Neural-network predictions for possibly hypothetical materials (not simulated directly)

When CoPtF$_{6}$ (P-31c) is calculated with ML-HSE06, the electronic dielectric constant is 2.98. When P4/mbm Nb3Si2(111) on Fm-3m HfN(100) is calculated with ML-r²SCAN+rVV10 (remark: this method failed a lab check), the interfacial work of separation is 2.81 J/m2.